{"formula": "Ca₉Ti₂Zn₃Ir₉Pd₂", "sg": "Cmcm, #63", "xc": "ML-hybrid DFT (HSE06)", "estimated band gap [eV]": 0.0}
{"formula": "SrAg₂GeS₄", "sg": "I-42m, #121", "xc": "ML-HSE06+D3", "estimated band gap [eV]": 1.4}